Approximate values from a learned model for materials that may not exist (not first-principles results)

Crystal  Space group  Functional  m*_pol (electron) [mₑ]
Al7S10  R32, No. 155  ML-r2SCAN  1.6
BiGaS3  Pm  ML-r2SCAN+rVV10 and r2SCAN  0.5
YAlBi6SO11  C2  ML-r2SCAN  0.8
Ag6Mo2O7BrF3  P3m1, No. 156  ML-r2SCAN  1.3
Ac2ThS5  Pnma  ML-r2SCAN  1.0
Hf3Mg6Ge3TeP2O25  R3, No. 146  ML-r2SCAN  6
Ga5As3S3  Pmm2, No. 25  ML-r2SCAN  0.16
strontium gallate  Fd-3m, No. 227  ML-r2SCAN  0.4